Neural-network predictions (not calculations).

formula & functional & remark & W_sep [J m⁻²] \\
\hline
fcc Cu (111) covered by orthorhombic ScAlN2 (110) [wurtzite (10-10)] & ML-r2SCAN+rVV10 & this method failed a lab check & 1.99 \\
hexagonal CaIn2P2 (10-10) covered by tetragonal BaTe2 (101), coincidence cell 2 & ML-r2SCAN+rVV10 & this method failed a lab check & 0.68 \\
NbO2 (101) [P42/mnm] covered by face-centered cubic Al (111), coincidence cell 3 & ML-r2SCAN+rVV10 & this method failed a lab check & 1.64 \\
face-centered cubic Au (111) covered by cubic Y3Al5O12 (110) & ML-r2SCAN+rVV10 & this method failed a lab check & 1.29 \\